Machine-learning estimates, not calculations

- I-42d CuPN2(101) on Fm-3m NaCl(100): ML-r2SCAN+rVV10 work per unit area to separate the interface into two free surfaces 0.7 J/m^2
- Sr(10-11) (P63/mmc)/Ta2B(001) (I4/mcm) stack: ML-r2SCAN+rVV10 work per unit area to separate the interface into two free surfaces 2.1 J/m^2
- Fm-3m YB12(111) on I4/mcm Ir3Si(101): ML-r2SCAN+rVV10 work per unit area to separate the interface into two free surfaces 5.3 J/m^2
- TiAl(101) on CoSi(110) (FeSi structure): ML-r2SCAN+rVV10 (remark: this method has passed no lab check, and failed one on pairs that react) reversible work per unit area to separate the interface into two free surfaces 3.2 J/m^2